A fitted model's guesses for materials that may not exist.

At the ML-r2SCAN level, tetragonal MgSrGeO₄ (P4₁22, no. 91) (at 300 K) shows a lattice thermal conductivity (c) of 4.6 W/(m K).
At the ML-r²SCAN+rVV10 level, monoclinic KBSe₂ (C2/c, no. 15) (at 300 K) shows a lattice thermal conductivity (c) of 1.49 W/(m K).
At the ML-r2SCAN level, tetragonal Ta₂GePtSn₂ (I4̄2d, no. 122) (at 300 K) shows a lattice thermal conductivity (c) of 11.8 W/(m K).
According to ML-r²SCAN+rVV10, Li5Fe3Sn2O10 (P-1) (at 300 K) has a lattice thermal conductivity (c) of 3.26 W/(m K).
At the ML-r2SCAN level, orthorhombic Gd₂SiS₅ (Pbam, no. 55) (at 300 K) shows a lattice thermal conductivity (c) of 2.77 W/(m K).
According to ML-r²SCAN+U, triclinic Sr₁₂Tl₂CoSn₁₂O₃₅ (P1̄, no. 2) (at 300 K) has a lattice thermal conductivity (c) of 1.75 W/(m K).
According to ML-r2SCAN, CuMgGaSe3 (Cm) (at 300 K) has a lattice thermal conductivity (c) of 5.9 W/(m K).
According to ML-r²SCAN+U, Co4Ta2O9 (P-3c1) (at 300 K) has a lattice thermal conductivity (c) of 5.0 W/(m K).